Machine-learning estimates, not calculations

c-indium(III) oxide, Ti_{In}-Ca_{In} pair | ML-HSE06 (remark: shallow levels aren't counted) | E(+2/+1) - E_VBM: 0.1 eV
h-boron nitride, Hᵢ-As_{B} pair | ML-predicted HSE06 (remark: shallow levels aren't counted) | E(+1/0) - E_VBM: 3.61 eV
ferroelectric orthorhombic hafnia, Li_{Hf}-C_{O} pair | estimated HSE06 (remark: shallow levels aren't counted) | E(+1/0) - E_VBM: 3.79 eV
MgO [Fm-3m], As on Mg's site next to interstitial Li | ML-predicted HSE06 (remark: shallow levels aren't counted) | E(0/-1) - E_VBM: 6.23 eV
α-aluminum oxide [R3̄c, No. 167], Se_{O}-Cl_{O} pair | ML-predicted HSE06 (remark: shallow levels aren't counted) | E(+2/+1) - E_VBM: 1.61 eV
4H-silicon carbide, S_{Si}-In_{C} pair | ML-predicted HSE06 (remark: shallow levels aren't counted) | E(+1/0) - E_VBM: 2.5 eV
wurtzite beryllia, Sc_{Be}-Ca_{Be} pair | estimated HSE06 (remark: shallow levels aren't counted) | E(+2/+1) - E_VBM: 0.14 eV
zircon-type hafnium orthosilicate, Zr_{Si}-W_{Si} pair | ML-HSE06 (remark: shallow levels aren't counted) | E(-1/-2) - E_VBM: 6.29 eV
zinc-blende InP [F-43m], La on In's site next to Li on In's site | estimated HSE06 (remark: shallow levels aren't counted) | E(0/-1) - E_VBM: 0.26 eV
diamond cubic silicon [Fd3̄m, No. 227], Nᵢ-Feᵢ pair | surrogate HSE06 (remark: shallow levels aren't counted) | E(+1/0) - E_VBM: 0.55 eV
ZnTe [F-43m], Ge on Zn's site next to interstitial Na | surrogate HSE06 (remark: shallow levels aren't counted) | E(+3/+1) - E_VBM: 0.42 eV
β-gallium(III) oxide [C2/m, No. 12], Liᵢ-Mo_{Ga} pair | estimated HSE06 (remark: shallow levels aren't counted) | E(+3/+2) - E_VBM: 1.7 eV
2H-molybdenum disulphide [P6₃/mmc, No. 194], Nb_{Mo}-Be_{Mo} pair | ML-HSE06 (remark: shallow levels aren't counted) | E(-2/-3) - E_VBM: 1.12 eV
zinc blende gallium(III) phosphide, V_{P}-Ca_{Ga} pair | ML-HSE06 (remark: shallow levels aren't counted) | E(0/-1) - E_VBM: 1.5 eV
wurtzite zinc(II) oxide [P6₃mc, No. 186], V_{Zn}-Ag_{Zn} pair | ML-HSE06 (remark: shallow levels aren't counted) | E(0/-1) - E_VBM: 0.87 eV
monoclinic zirconium dioxide [P2₁/c, No. 14], Oᵢ-La_{Zr} pair | ML-predicted HSE06 (remark: shallow levels aren't counted) | E(+1/-1) - E_VBM: 1.29 eV